All results below come from a machine-learned surrogate that estimates what the named method would give; none is a calculation or measurement. Some random noise has been added.

With ML-estimated DFT (r2SCAN), the interface segregation energy (referenced to the dopant inside the semiconductor, negative if the best interface site attracts it) for the ZrGe/Ge(111) interface with O at an interstitial site (remark: an idealized interface) is about -1.2 eV.
ML-estimated DFT (r2SCAN) puts the segregation energy (minimum dopant energy over interface sites minus its energy within the semiconductor) for an extra Zr atom between lattice sites at an interface site in the TiNi₂Ga/Si(111) stack (remark: an idealized interface) at -1.7 eV.
When Zn substituting for Ge at the interface between PtGe₂ and Ge(111) (remark: an idealized interface) is treated with ML-estimated DFT (r2SCAN), the segregation energy is about -0.76 eV.
The ML-estimated DFT (r2SCAN) functional places the interfacial segregation energy for the Zn interstitial at the interface of Mo (bcc) on Si(111) (remark: an idealized interface) at -2.1 eV.
Evaluating the dopant segregation energy for the vanadium interstitial at the Si(001) face beneath a layer of Nb₃Ge (remark: an idealized interface) with ML-estimated DFT (r2SCAN) gives -1.62 eV.
The value we adopt for the ML-estimated DFT (r2SCAN) bulk-to-interface segregation energy of Sc at an interstitial site sitting between the Nb₃In film and the Si(111) surface (remark: an idealized interface) is about -2.7 eV.
With ML-estimated DFT (r2SCAN), the interfacial segregation energy (energy at the preferred interface site, taking the semiconductor interior as zero) for a single In atom replacing Si located at the Si(111)/Pd₅B₂ boundary (remark: an idealized interface) is about -1.55 eV.
According to ML-estimated DFT (r2SCAN), the segregation energy per dopant atom for one Mo atom in an interstitial position in the interfacial region of Sc₃Si₅ (AlB2 type with ordered vacancies)/SiGe(110) (remark: an idealized interface) equals -2.4 eV.
The ML-estimated DFT (r2SCAN) value of the segregation energy (final minus initial energy as the dopant leaves the semiconductor interior for the best interface site) for the Ni interstitial at the interface of Si(110) with an overlayer of CoSi₂ (remark: an idealized interface) is -0.9 eV.
Modelling P at a site normally held by Ge at the Ge(110) face beneath a layer of RhTe₂ (remark: an idealized interface) with ML-estimated DFT (r2SCAN), one finds that the segregation energy is about -0.9 eV.
The ML-estimated DFT (r2SCAN) functional places the interface segregation energy (lowest-energy interface site minus semiconductor bulk site) for the N_Ge substitutional defect at the interface between LaS and Ge(001) (remark: an idealized interface) at -2.03 eV.
The ML-estimated DFT (r2SCAN) functional places the bulk-to-interface segregation energy for the Tl/SiGe(110) heterointerface hosting the Nb interstitial (remark: an idealized interface) at about -1.7 eV.
With exchange and correlation described by ML-estimated DFT (r2SCAN), the segregation energy (energy change on moving the dopant from inside the semiconductor to its most stable interface site) for substitutional Sb at the interface that Si(001) forms with Pt₂Sn₃ (remark: an idealized interface) is -0.89 eV.
We report the ML-estimated DFT (r2SCAN) segregation energy (energy change on moving the dopant from inside the semiconductor to its most stable interface site) for the Ag interstitial located at the Ge(001)/Os boundary (remark: an idealized interface) as -2.22 eV.
The interface segregation energy (lowest-energy interface site minus semiconductor bulk site) that ML-estimated DFT (r2SCAN) assigns to interstitial Mn at the junction of V₃Si and Si(110) (remark: an idealized interface) is -2.17 eV.
